In0.8125Ga0.1875As/In0.8125Ga0.1875P interface, pseudomorphic on GaAs(110) by ML-HSE06+SOC (remark: this method failed a lab check) → hole barrier from the first layer into the second 0.6 eV
amorphous Si34H18B28N20 at 2.124 g/cm³ by ML-r2SCAN+rVV10 (remark: a learned potential made the glass) → Young's modulus 114 GPa
Mn5PbO12 [C2/m] by ML-r2SCAN+U+rVV10 → bulk modulus 72 GPa
Ti6Ni7Al16 [Fm-3m, cubic] by ML-r2SCAN meta-GGA → plasma frequency 2.1 eV
Y3Si2O6Cl5 [C2/m, monoclinic], (001) surface by ML-r2SCAN meta-GGA → ionization energy 8.1 eV
Zr3WN6 [Cmc2_1, orthorhombic] by ML-r2SCAN meta-GGA → predicted band gap 2.0 eV
CdAlSbS [Pna2_1, orthorhombic] by ML-r2SCAN and r2SCAN+rVV10 → electronic permittivity 7.7
AlGe3N5 [P6_3/m, hexagonal], interstitial Al by ML-HSE06 hybrid DFT (remark: further charges may be stable) → transition level above valence band (0/-1) 3.5 eV
CaScPt2Ga [I-4m2, tetragonal] by ML-r2SCAN meta-GGA → predicted band gap 0.0 eV
Li3AgNp2S6 [F222, orthorhombic], (010) surface by ML-r2SCAN meta-GGA → surface energy 0.5 J/m²
Li3GeBi2SBrO9 [Pm, monoclinic] by ML-r2SCAN meta-GGA → electronic permittivity by r2SCAN 3.8
face-centered cubic gold, isolated Sr impurity by ML-r2SCAN meta-GGA → heat of solution from its element -1.4 eV
Sr3Ga2N4 [C2/c, monoclinic], neutral N vacancy defect, N-rich limit by ML-r2SCAN meta-GGA → formation energy 2.7 eV
Eu2AlH4 [Pnma, orthorhombic] by ML-r2SCAN+rVV10 → predicted band gap 0.1 eV
BaAu2 [R-3m, rhombohedral], Au vacancy diffusion, path: the easiest by ML-r2SCAN on a learned potential's paths → migration barrier 0.8 eV
ordered AlTe0.5Se0.5 [P-3m1, trigonal], neutral Se vacancy defect, Se-rich limit by ML-HSE06 hybrid DFT → formation energy 3.8 eV
LaAl0.5Lu0.5O3/Ba0.5Pb0.5Hf0.25Ti0.75O3 on Ba0.5Sr0.5Sn0.25Ge0.75O3(001) by an ML model of a dielectric-dependent hybrid+SOC (remark: this method failed a lab check) → electron barrier from the first layer into the second -3.4 eV
Sn-terminated Ti2SnC(0001) (211 MAX structure) covered by Rh(001) by ML-r2SCAN+rVV10 (remark: this method failed a lab check) → work of separation 4.3 J/m²
LiPd6As [P4/mmm, tetragonal] by ML-r2SCAN meta-GGA → predicted band gap 0.0 eV
ML BiOI/VS2 by ML-r2SCAN+rVV10 with HSE06 band edges (remark: this method failed a lab check) → electron barrier 0.8 eV
LiY3Si2O8Cl2 [C2/c, monoclinic] by ML-r2SCAN meta-GGA (remark: without LO-TO splitting) → highest zone-center phonon 1048 cm⁻¹
Ca2Rh2Fe15 [R-3m, rhombohedral], (01-12) surface by ML-r2SCAN meta-GGA → surface energy 1.8 J/m²
hexagonal strontium aluminate [P6_322, hexagonal], interstitial Sr diffusion, ion charge: 2, path: the easiest by ML-HSE06 on a learned potential's paths → migration barrier 1.1 eV
TiVCrC [P4/nmm] by ML-r2SCAN meta-GGA → formation energy -0.4 eV per atom